Machine-learning estimates, not calculations

Within surrogate HSE06, a nearest-neighbor pair of a C interstitial and a missing O atom in anatase TiO2 is found to have an energy released by the reaction v_O(+2) + C_i(0) → v_O–C_i(+2) of 0.93 eV.

The Te_O–V_O complex in the 0 charge state in bixbyite Y2O3 was studied in surrogate r2SCAN, where its migration energy equals 2.91 eV.

Within surrogate HSE06, the nearest-neighbour configuration of interstitial Co and the Zn interstitial in wurtzite ZnO is found to have a defect-pair binding energy for Co_i(+1) + Zn_i(+2) → Co_i–Zn_i(+3) of -0.82 eV.

Ti at a Ge site beside F in place of one O atom in hexagonal GeO2 was studied in ML-predicted HSE06, where its binding energy with pair and constituents neutral equals 0.34 eV.

Within ML-estimated HSE06, the Fe interstitial directly beside substitutional Mg on the Ga site in zinc-blende GaP (F-43m) (remark: shallow levels aren't counted) is found to have a transition level above valence band (0/-1) of 1.58 eV.

A complex of tantalum at a zirconium site and a tellurium atom occupying an oxygen site in monoclinic ZrO2 was studied in ML-estimated HSE06 (remark: shallow levels aren't counted), where its (+1/0) level measured from the valence band maximum equals 4.4 eV.

Ca on Zr's site next to La on Hf's site in HfZrO4 (Pc) (an ordered alloy) was studied in surrogate HSE06, where its pair binding energy at total charge +2 equals 0.69 eV.

Within ML-predicted r2SCAN, the 0 state of Ta atom at an interstitial site in HfSiO4 (I41/amd) (zircon-type) is found to have an energy barrier for diffusion (excluding formation) of 0.67 eV.